Within ML-r²SCAN with HSE06 band edges, the Nb₃In/c-BN (110) contact (remark: this method failed a lab check) is found to have an n-type SBH of 3.0 eV.

the YNi/InGaAs₂ (001) contact was studied in ML-r²SCAN with HSE06 band edges (remark: this method failed a lab check), where its n-type SBH equals -0.4 eV.

the ScNiGa₂/GaSb (001) contact was studied in ML-r²SCAN with HSE06 band edges (remark: this method failed a lab check), where its n-type SBH equals 0.3 eV.

Within ML-r²SCAN with HSE06 band edges, LaCu2 on Si(001) (remark: this method failed a lab check) is found to have an n-type SBH of 0.2 eV.